Estimates, from a fitted model

For each compound: ML-estimated band-gap energy [electron-volts]; ML-estimated enthalpy of formation [eV/atom]; ML-estimated shear modulus [gigapascals]; ML-estimated Debye temperature θ_D [K]
BaGa0.8Al1.2GeS6: 3.42 -1.30 22.0 285
VBr$_{6}$O: 1.35 -0.75 5.3 124
LiSbS0.6O1.4: 2.45 -1.50 18.5 266
Mg$_{2}$TeS: 3.62 -1.37 16.0 251
Yb$_{3}$K$_{3}$NF$_{15}$: 4.07 -3.39 18.3 271
NiAsP: 0.52 -0.36 69 425
MgNaO: 2.26 -1.82 30.0 487
WCa$_{3}$N$_{4}$: 2.79 -1.18 42.8 389
Tl$_{2}$Hg$_{3}$Se$_{3.8}$S$_{0.2}$: 1.54 -0.28 10.3 110
LiGdPdO3: 1.65 -2.35 58 396
ScAgSn$_{0.15}$P$_{1.85}$Se$_{6}$: 1.52 -0.62 15.9 189
CuGaS1.04Se0.96: 2.11 -0.66 33.2 301
Ba$_{3}$Si$_{2}$Ag$_{2}$Se$_{8}$: 2.48 -1.29 18.9 197
CuIn$_{0.66}$Fe$_{0.34}$O$_{2}$: 1.97 -1.38 42.8 363
monoclinic SnEu$_{2}$Te$_{2}$S$_{2}$ (P2$_{1}$/m): 1.20 -1.42 16.8 179
Zn$_{3}$Se$_{3.3}$S$_{0.7}$: 2.09 -0.73 25.3 255
InAg$_{1.75}$Sb$_{5.73}$Sc$_{0.02}$Se$_{11}$: 0.94 -0.28 14.6 172
Co$_{2}$Pd$_{2}$Se$_{2}$O$_{11}$: 1.64 -0.86 31.4 323
Ag$_{7}$CsO$_{4}$: 1.55 -0.33 11.8 150
Bi0.46Sb1.54Se2.54S0.46: 0.98 -0.26 16.6 181
Li$_{2.2}$K$_{0.8}$PO$_{4}$: 7.46 -2.67 30.9 518
K$_{3}$Sb$_{2}$Cl$_{9}$: 2.87 -1.52 7.4 180
Na$_{2}$PdBr$_{3.75}$Cl$_{0.25}$: 1.77 -1.28 8.1 162
ZnW$_{0.3}$Mo$_{0.7}$O$_{4}$: 3.48 -1.99 34.0 351